Surrogate-model predictions

estimated r²SCAN+rVV10 gives Fm-3m TaC(100) on P63/mmc Be(0001) a work of separation of 2.02 J/m².
estimated r²SCAN+rVV10 gives a CuAu(101)/C54-structured TiSi2(010) stack (remark: this method has passed no lab check, and failed one on pairs that react) a work of separation of 2.89 J/m².
estimated r²SCAN+rVV10 gives a Pd(111)/ThO2(110) stack (remark: this method failed a lab check: a work of adhesion's change between two substrates) a work of separation of 1.38 J/m².
estimated r²SCAN+rVV10 predicts that Ca(110) deposited on Zr5Te4(110) has a work of separation of 1.08 J/m².
estimated r²SCAN+rVV10 predicts that NdZn(111) deposited on BaAu2P4(001) (remark: this method failed a lab check: work of separation) has a work of separation of 2.24 J/m².
estimated r²SCAN+rVV10 predicts that MnIr(112) deposited on YbIn(110) has a work of separation of 3.36 J/m².
estimated r²SCAN+rVV10 predicts that V2C(010) deposited on MgAg(110) has a work of separation of 2.66 J/m².
estimated r²SCAN+rVV10 predicts that BaPdS2(110) deposited on CdSiAs2(110) has a work of separation of 0.56 J/m².